These calculated values have been blurred a little, so none is exact

approximate r2SCAN predicts that migration of the sulfur interstitial in Y₃Al₅O₁₂ (YAG) in Ia-3d (garnet, q = -2) (remark: r2SCAN's barrier changed by +0.52 eV from the smaller supercell to the larger, so it may not be converged in the cell's size; In r2SCAN a form with the displaced host atom further from the guest, or the host further rearranged, lies up to 0.4 eV below the lowest compact form) has a migration barrier (along [1 -1 -1]) of 2.5 eV.
approximate r2SCAN gives Ti migration by the interstitial mechanism in GaSb in F-43m (zinc-blende, charge +1, unpaired electrons: 3) (remark: The search reached its limit of time before it had tried every likely hop, so a lower path is likelier than usual) a migration barrier (in all three dimensions) of 1.54 eV.
approximate HSE06 gives the Ge_Si–C_O pair in α-quartz silica in P3₂21 (remark: C_O–Ge_Si(+2) has rearranged away from the named sites; C_O–Ge_Si can rearrange into a lower defect) a transition level below conduction band (+2/0) of 5.13 eV.
approximate HSE06 predicts that the P_Si–Hf_Si pair in β-silicon nitride has a transition level above valence band (+1/-1) of 3.72 eV.
approximate HSE06 predicts that the N_O–Ga_Ge pair in rutile germanium dioxide in P4₂/mnm (remark: Ga_Ge–N_O(+4) may not be converged; Ga_Ge–N_O(+3) has rearranged away from the named sites) has a transition level above valence band (+4/+3) of 0.77 eV.
approximate HSE06 predicts that migration of the magnesium interstitial in GaN (gallium nitride) in P6₃mc (wurtzite, q = +2) has a migration barrier (in all three dimensions) of 1.87 eV.
approximate HSE06 gives the V_O–N_O pair in sinoite (disilicon dinitride oxide) a transition level above valence band (0/-1) of 2.65 eV.
approximate HSE06 gives migration of the carbon interstitial in In₂O₃ (indium oxide) in Ia-3 (bixbyite, q = +4) a migration barrier (in all three dimensions) of 1.7 eV.
approximate HSE06 gives the Ti_Hf–Sr_Hf pair in HfO₂ (hafnium oxide) in Pca2₁ a binding energy (positive if they attract) (Sr_Hf(-2) + Ti_Hf(0) → Sr_Hf–Ti_Hf(-2)) of 0.1 eV.
approximate HSE06 predicts that the Ta_Hf–Ga_Hf pair in HfZrO₄ (HZO) in Pc (ordered alloy structure) has a binding energy (positive if they attract) (between neutral defects) of 3.75 eV.
approximate HSE06 gives the Liᵢ–B_Ga pair in ZB gallium arsenide a binding energy (positive if they attract) (B_Ga(0) + Li_i(+1) → B_Ga–Li_i(+1)) of -0.22 eV.
approximate HSE06 gives the O_N–C_B pair in BN (boron nitride) in F-43m (remark: C_B–O_N(-3) has rearranged away from the named sites; some electrons of C_B–O_N(-3) may be the host's own) a transition level above valence band (-1/-3) of 5.83 eV.